A fitted model's guesses for known or invented materials (not first-principles results).

ML-r2SCAN run on triclinic Cs₈SiGe₃Se₁₂ (P-1) finished: average electron effective mass = 2.0 m0
ML-r2SCAN+rVV10 run on trigonal Ba₃Te₂Se (P-3m1) finished: average electron effective mass = 0.4 m0
ML-r2SCAN+rVV10 run on tetragonal ordered Hg₀.₅Zn₀.₅S (I-42d) finished: average electron effective mass = 0.12 m0
ML-r2SCAN+rVV10 run on rhombohedral thallium terbium selenide TlTbSe₂ (R-3m) finished: average electron effective mass = 0.8 m0
ML-r2SCAN run on NaPdGaF6 (P-31c) finished: average electron effective mass = 48 m0
ML-r2SCAN run on CsK3Zn2Sn2 (P-1) finished: average electron effective mass = 0.9 m0
ML-r2SCAN+rVV10 run on orthorhombic francium lithium vanadium sulfide Fr₂LiVS₄ (Fddd) finished: average electron effective mass = 2.7 m0
ML-r2SCAN run on trigonal SrAlGeH (P3m1) finished: average electron effective mass = 0.3 m0
ML-r2SCAN+rVV10 run on MgZn2Se2S (I-4m2) finished: average electron effective mass = 0.19 m0
ML-r2SCAN+rVV10 run on Ba3Zr2S7 (P42/mnm) finished: average electron effective mass = 0.3 m0
ML-r2SCAN run on triclinic Cs₄KReNO₈ (P-1) finished: average electron effective mass = 10 m0
ML-r2SCAN+rVV10 run on monoclinic C₉H₁₁Sb₃O₄ (P2₁) finished: average electron effective mass = 2.7 m0
ML-r2SCAN+rVV10 run on LiAgSiS3 (C2221) finished: average electron effective mass = 0.5 m0
ML-r2SCAN+U run on triclinic Ta₃(P₂O₇)₂ (P-1) finished: average electron effective mass = 8 m0
ML-r2SCAN run on tetragonal AgBiOSe (P4/nmm) finished: average electron effective mass = 0.22 m0
ML-r2SCAN run on orthorhombic zinc protactinium nitride Zn₂PaN₃ (Immm) finished: average electron effective mass = 1.3 m0
ML-r2SCAN run on tetragonal Be₂TeGeP₄ (I-4) finished: average electron effective mass = 0.4 m0
ML-r2SCAN+rVV10 run on Cu2BeSiTe4 (I-4) finished: average electron effective mass = 0.4 m0
ML-r2SCAN+U+rVV10 run on orthorhombic cesium lithium chromium iodide Cs₂LiCrI₆ (Pmm2) finished: average electron effective mass = 2.6 m0
ML-r2SCAN+rVV10 run on trigonal Na₄SiGeAs₄ (P-3) finished: average electron effective mass = 0.6 m0
ML-r2SCAN run on monoclinic calcium gadolinium scandium oxide Ca₃Gd₂Sc₂O₉ (Pm) finished: average electron effective mass = 1.9 m0
ML-r2SCAN run on cubic RhAsSe (P2₁3) finished: average electron effective mass = 1.3 m0
ML-r2SCAN run on triclinic Ca₂B₂O₅ (calcium pyroborate) (P-1) finished: average electron effective mass = 0.6 m0
ML-r2SCAN+U run on cubic magnesium nickel iron oxide Mg₂₄Ni₇FeO₃₂ (Pm-3m) finished: average electron effective mass = 7 m0
ML-r2SCAN+U run on trigonal thallium iron scandium fluoride TlFeScF₆ (P312) finished: average electron effective mass = 1.4 m0
ML-r2SCAN+rVV10 run on monoclinic rubidium lead chloride Rb₂Pb₃Cl₈ (C2/m) finished: average electron effective mass = 0.8 m0
ML-r2SCAN+U+rVV10 run on TlMgUBr6 (P-31c) finished: average electron effective mass = 6 m0
ML-r2SCAN+rVV10 run on triclinic CuH₁₆C₁₄N₆O₁₀ (P-1) finished: average electron effective mass = 24 m0
ML-r2SCAN+rVV10 run on PF5 (I4/m) finished: average electron effective mass = 0.8 m0
ML-r2SCAN run on monoclinic Bi₄Ti₃O₁₂ (bismuth titanate) (Cc) finished: average electron effective mass = 1.8 m0
ML-r2SCAN run on orthorhombic calcium molybdenum nitride Ca₃Mo₂N₆ (Imm2) finished: average electron effective mass = 1.1 m0
ML-r2SCAN+rVV10 run on Cs2CeUSe6 (Pc) finished: average electron effective mass = 15 m0